ML-DFT-r2SCAN predicts that Lu₂RhTl (#123) (remark: without LO-TO splitting) has a highest-frequency Γ mode without LO–TO splitting of 154 cm-1.